Estimated by a model fitted to DFT

Crystal; Theory; Remark; Work of separation [J/m²]
Li(110) on a MoN-terminated MoN(11−20) substrate; ML-estimated r2SCAN+rVV10; this method has passed no lab check, and failed one on pairs that react; 2.4
Pnma SrNbO3(010) on P4/nmm ZrSiS(001); ML-estimated r2SCAN+rVV10; -; 1.35
Cmcm Pd3Te2(021) on R-3 CrGeTe3(0001); ML-estimated r2SCAN+rVV10; this method failed a lab check: work of separation; 0.63
Fm-3m Li2S(110) on F-43m BeS(110); ML-estimated r2SCAN+rVV10; -; 0.32
Fd-3m Ti2C(110) on Pnma LaYO3(100); ML-estimated r2SCAN+rVV10; this method failed a lab check: work of separation; 2.58
P63/mmc Ru2B3(10-12) on Fd-3m Ge(100); ML-estimated r2SCAN+rVV10; this method failed a lab check: work of separation; 2.61
P63/mmc Ru(10-10) on Cmcm YGe(111); ML-estimated r2SCAN+rVV10; -; 3.64
Fm-3m Ir(110) on Pnma Ni2Ge(100); ML-estimated r2SCAN+rVV10; -; 4.66
I-4 Ti3Ge(110) on Pnma TiSi(110); ML-estimated r2SCAN+rVV10; -; 3.1
Pnnm Pd2B(110) on Pmn21 WTe2(001); ML-estimated r2SCAN+rVV10; -; 0.96
P-3m1 Ti2O(0001) on F-43m AlSb(111)B; ML-estimated r2SCAN+rVV10; this method failed a lab check: work of separation; 2.97
Fddd BaAu2P4(001) on Pnnm OsSb2(010); ML-estimated r2SCAN+rVV10; -; 1.36
Fm-3m Fe3Al(110) on Fm-3m CaO(100); ML-estimated r2SCAN+rVV10; this method failed a lab check: work of separation; 1.26
Pm-3m ThTe(110) on P4/nmm LaSF(101); ML-estimated r2SCAN+rVV10; this method failed a lab check: work of separation; 1.24
Fm-3m TbTe(100) on Fm-3m Co2MnGa(110); ML-estimated r2SCAN+rVV10; -; 1.84
La(001) on an AlF3(01−12) substrate; ML-estimated r2SCAN+rVV10; this method failed a lab check: a work of adhesion's change between two substrates; 1.01
Hf(0001) on HfSi(111) (FeB structure); ML-estimated r2SCAN+rVV10; this method has passed no lab check, and failed one on pairs that react; 3.61
Pbam Y4C5(110) on P63/mmc CuS(0001); ML-estimated r2SCAN+rVV10; -; 2.58
Pm-3n V3Ge(111) on Pm-3n Mo3Ge(111); ML-estimated r2SCAN+rVV10; -; 5.16
P-6m2 WC(11-20) on P42/mnm MgF2(100); ML-estimated r2SCAN+rVV10; this method failed a lab check: work of separation; 0.56
Pnma PbCl2(100) on P42/mnm SnO2(100); ML-estimated r2SCAN+rVV10; -; 0.69
R-3m GaGeTe(0001) on P41212 SiO2(001); ML-estimated r2SCAN+rVV10; -; 0.57
Ta(110) on a MoC(10−10) substrate; ML-estimated r2SCAN+rVV10; this method has passed no lab check, and failed one on pairs that react; 6.34
Pnnm CuSe2(010) on P42/nmc ZrO2(100); ML-estimated r2SCAN+rVV10; this method failed a lab check: work of separation; 0.64